| Formula | Method | Remark | Unrelaxed W_sep [J m-2] |
|---|---|---|---|
| W3Ca on Al2O3 | ML-r2SCAN | a learned potential made the glass | 2.23 |
| Ti3Ir on ZrO2 | ML-r2SCAN | a learned potential made the glass | 4.19 |
| LaCd on SiO2 | ML-r2SCAN | a learned potential made the glass | 2.09 |
| crystalline NiNb on amorphous Al2O3 | ML-r2SCAN | a learned potential made the glass | 2.91 |
| largely disordered La3Cu on HfO2 | ML-r2SCAN | a learned potential made the glass | 3.60 |
| largely disordered BaPt on ZrO2 | ML-r2SCAN | a learned potential made the glass | 2.66 |
| Ni3Ta on HfO2 | ML-r2SCAN | a learned potential made the glass | 2.39 |
| crystalline La3Nb on amorphous Al2O3 with 4.5 O/nm² between them | ML-r2SCAN | a learned potential made the glass | 3.11 |
| AuSr on Al2O3 | ML-r2SCAN | a learned potential made the glass | 1.77 |
| crystalline HfTaC2 on amorphous ZrO2 | ML-r2SCAN | a learned potential made the glass | 2.17 |
| HfY on amorphous ZrO2 | ML-r2SCAN | a learned potential made the glass | 4.41 |
| Pd3Al on ZrO2 | ML-r2SCAN | a learned potential made the glass | 1.27 |
| Bi3Pt on HfO2 | ML-r2SCAN | a learned potential made the glass | 0.19 |
| SbY on ZrO2, with 4.5 O/nm² at the interface | ML-r2SCAN | a learned potential made the glass | 3.50 |
| largely disordered Pb3Zr on amorphous Al2O3 with 7 O/nm² between them | ML-r2SCAN | a learned potential made the glass | 3.02 |
| PtAg on HfO2 | ML-r2SCAN | a learned potential made the glass | 0.89 |
| Mo3Sn on ZrO2, with 2 O/nm² at the interface | ML-r2SCAN | a learned potential made the glass | 2.11 |
| crystalline ZnRe on HfSiO4, with 4.5 O/nm² at the interface | ML-r2SCAN | a learned potential made the glass | 1.38 |
| crystalline BaN on amorphous Al2O3 with 2 O/nm² between them | ML-r2SCAN | a learned potential made the glass | 2.34 |
| crystalline YZrN2 on amorphous ZrO2 | ML-r2SCAN | a learned potential made the glass | 2.64 |
| crystalline Pb3Re on Al2O3, with 4.5 O/nm² at the interface | ML-r2SCAN | a learned potential made the glass | 1.54 |
| Nb3Ta on ZrO2, with 7 O/nm² at the interface | ML-r2SCAN | a learned potential made the glass | 3.07 |
| Ag3Cr on amorphous HfO2 | ML-r2SCAN | a learned potential made the glass | 0.98 |
| Bi on SiO2 | ML-r2SCAN | a learned potential made the glass | 0.04 |